Estimates for ideal, clean interfaces

* Re(0001) on Ti2N(111) (anti-rutile structure): ML-r²SCAN+rVV10 (remark: this method has passed no lab check, and failed one on pairs that react) ideal work of separation 3.9 J m⁻²
* D019 Ti3Al(10-10) deposited on cubic Fe(111): ML-r²SCAN+rVV10 ideal work of separation 4.5 J m⁻²
* cubic Laves phase NdPt2(111) deposited on cubic ZrRh3(110): ML-r²SCAN+rVV10 ideal work of separation 4.1 J m⁻²
* cubic NaBr(100) deposited on cubic SrS(100): ML-r²SCAN+rVV10 ideal work of separation 0.7 J m⁻²
* Pd(001) on ZnF2(100) (rutile structure): ML-r²SCAN+rVV10 (remark: this method has passed no lab check, and failed one on pairs that react) ideal work of separation 0.6 J m⁻²
* Pm-3m PrCd(111) on P6/mmm ScB2(0001): ML-r²SCAN+rVV10 ideal work of separation 3.9 J m⁻²
* Pm-3m NiAl(111) on P41212 SiO2(001): ML-r²SCAN+rVV10 (remark: this method failed a lab check: work of separation) ideal work of separation 2.2 J m⁻²
* cubic GeTe(100) deposited on matlockite-type BaHBr(001): ML-r²SCAN+rVV10 ideal work of separation 0.2 J m⁻²
* tetragonal Nb3B2(110) deposited on cubic SrHg(110): ML-r²SCAN+rVV10 ideal work of separation 2.3 J m⁻²
* I4/mmm TiAl3(001) on P63/mmc Ru(10-11): ML-r²SCAN+rVV10 ideal work of separation 5.2 J m⁻²
* layered LiNbO2(0001) deposited on orthorhombic LaYO3(110): ML-r²SCAN+rVV10 ideal work of separation 1.4 J m⁻²
* Chevrel-phase Mo3Te4(10-11) deposited on hexagonal Zn(10-10): ML-r²SCAN+rVV10 ideal work of separation 0.8 J m⁻²
* NiAl(110)/N-terminated antiperovskite-type Ti3AlN(001) interface: ML-r²SCAN+rVV10 (remark: this method has passed no lab check, and failed one on pairs that react) ideal work of separation 2.7 J m⁻²
* α-Ta(110) deposited on tetragonal Y2BiO2(103): ML-r²SCAN+rVV10 ideal work of separation 2.3 J m⁻²
* rhombohedral Ba2PCl(0001) deposited on cubic ZrO2(111): ML-r²SCAN+rVV10 ideal work of separation 0.4 J m⁻²
* P-4m2 InGaAs2(001) [zincblende (100)] on R-3m CuAlO2(01-12): ML-r²SCAN+rVV10 ideal work of separation 0.8 J m⁻²